IN6PaSr7 (Pmmm, no. 47) by ML-DFT (r2SCAN) -> estimated bandgap energy 1.20 eV
single-layer BiOCl/Bi(0001) by ML-r2SCAN+rVV10 with HSE06 band edges (remark: this method failed a lab check) -> Schottky barrier height for electrons -0.16 eV
TaH6C2O2Br3 (P-1, no. 2) by ML-r2SCAN+rVV10 -> conduction-band effective mass 14.8 m0
Al2SnSe4 (Cccm) by ML-r2SCAN+rVV10 -> conduction-band effective mass 0.54 m0
Fe14MnPd14Y(001) (Pca2_1, no. 29) by ML-DFT (r2SCAN) -> E_vac − EF 4.24 eV
HfZr3S6 (C2/m), Zr and Hf on each other's sites, charge: 0 by ML-DFT (r2SCAN) -> site-exchange energy for two neighboring atoms 0.02 eV
amorphous Pb0.48Sn0.21W0.2Zn0.11O1.61 by ML-r2SCAN+rVV10 (remark: a learned potential made the glass) -> formation energy -1.78 eV per atom
BaSr2Cd9Se12 (I-42m) by ML-DFT (r2SCAN) -> static dielectric constant κ 12.1
single-layer HfS2/NiTe2 by ML-r2SCAN+rVV10 -> energy per unit area to separate the interface into unrelaxed slabs 0.28 J/m2
Fe2O6PdSr (P3_1, no. 144) by ML-r2SCAN+U -> valence-band hole effective mass 5.3 m0
CeK3P2S8 (P2_1/c, no. 14) by ML-r2SCAN+rVV10 -> estimated bandgap energy 0.97 eV
Ag(001) on ZnAl2O4(001) (spinel structure) by ML-r2SCAN+rVV10 with HSE06 band edges -> Schottky barrier height for electrons 2.33 eV